Estimates, from a fitted model

# ML-estimated mean atomic volume [Å³ per atom]; ML-estimated Debye temperature [K]; ML-estimated thermal conductivity [W/(m K)]
CoSc3: 20.3 295 2.74
Co3P3O: 11.80 514 10.9
ZnH8O2I2N2: 13.54 222 1.08
Ni4Zn3P6O24: 10.80 526 3.17
ordered Rb0.5Li0.5IO2: 19.29 192 1.12
Tl3N3S10: 22.6 159 1.01
Ca3La6H16O20: 10.68 371 1.72
NbFe2Si: 12.42 513 23.4
Nd4ZnCu6S10: 18.93 296 0.80
CoSeO4·H2O: 10.68 359 2.29
K3ScC6Sb4.5Bi1.5: 25.6 194 2.50
Eu3Pt2: 27.7 155 2.30
Ca2H3Cl: 14.48 476 4.11
Mg2ScO3F: 10.83 684 6.4
Na3La3W8O30: 13.46 313 2.10
RbMg4BP2O11: 11.86 570 2.34
Rb9Mg6C8O24F5: 14.00 377 1.48
HfFeF6: 16.40 302 2.19
Ba3Si2H4O9: 12.98 336 1.88
P4_2/mmc BaBe2H8Os: 10.32 357 3.25
Sm3Si2Rh2: 20.7 263 7.5
CuMoF8C2N2O4: 13.75 230 1.41
SrNa2Nb2Se7: 25.9 188 0.67
Ca4AlSiLiO8: 12.19 600 2.07
C2/c Hg3H4Se2O11: 12.37 202 1.33
Mg4Ni7As: 13.54 386 21.1
Cmcm K2P2Pt: 26.2 207 1.67
HgH10C8I2N6: 13.41 189 1.70
La3InSnO7: 16.15 336 1.37
HoGe2Pt2: 18.00 195 14.9
BaGa2Si2Te8: 32.9 171 0.65
Nb2GaB: 14.39 492 33.7